Estimates, from a fitted model

ML-estimated refractive index n:
Pb2SeCl2O3: 2.12
K2S2Se3O16: 1.60
Pnma Na0.6ZnAg0.4F3: 1.48
Ag3ClS: 2.44
SrCo0.7Zn0.3SbF: 2.85
Ca2Si2NiO7: 1.67
O4PPr0.98Y0.02: 1.82
Tl2Mn2(TeO4)3: 2.02
Zn2WCO7: 1.87
HfCO4: 1.91
NBr: 1.95
Sr0.95Ni0.05O: 1.88
Rb2Co2H8C4Cl2O13: 1.58
H2Te (hydrogen telluride): 2.15
KZnBr3: 1.73
SbS: 3.96
ErHSeO5: 1.75
RbGe3BO8: 1.68
Sr0.1Pb0.9F2: 1.78
Pm-3m H4AsCl: 1.76
Rb2TeO4: 1.61
Ag0.25Li0.75Cl: 1.66
CaTiSi2O7: 1.80
Rb2ZnW2O14H12: 1.62
NaHfTiTlS4: 2.81
P21/c Na2Cr2H12NiO14: 1.72
Ba4RbNb3O12: 2.04
Cu0.98Fe0.009Ca0.001Sn0.97Sc0.04B2O6: 1.88
MgSnAs2: 3.25
ClO (chlorine monoxide) (Fdd2): 1.63
K2TeS2.95Se0.05: 2.18
Ba2AlBiO5: 2.02